Machine-learning estimates for possibly hypothetical materials

When a Ti (0001) contact to Bi2Se3 monolayer is calculated with ML-r2SCAN+rVV10, the unrelaxed interfacial cleavage energy is 5.69 J/m2. When a Zn3Ta gate electrode on a-HfO2 is calculated with ML-r²SCAN (remark: a learned potential made the glass), the work of separation with slabs frozen at the interface geometry is 1.18 J/m2. We ran ML-r²SCAN on orthorhombic Ga2Rh2La3 in Pbcm and found that its K0 is 74 GPa. When a neutral Hf vacancy in Hf2ZrPd6 in P6/mmm (Hf-rich) is calculated with ML-r²SCAN, the ΔEf is 2.89 eV. We ran ML-r2SCAN+rVV10 on the Hf (0001)–anti-CdI2-type Nb2C (01−11) interface (remark: this method failed a lab check) and found that its work of separation is 4.18 J/m2. We ran ML-r2SCAN+rVV10 on the Co (0001)–B-terminated CuAl2-type Ta2B (001) interface (remark: this method failed a lab check) and found that its work of separation is 4.74 J/m2. When orthorhombic Ni6FeAl16Mn7Ca6 in Immm is calculated with ML-r²SCAN, the ħω_p is 2.30 eV. We ran ML-r²SCAN on one silicon and one calcium atom with their lattice sites swapped in monoclinic Ca2SiO4 in P21/c (charge: 0) and found that its site-exchange energy for two neighboring atoms is 6.18 eV.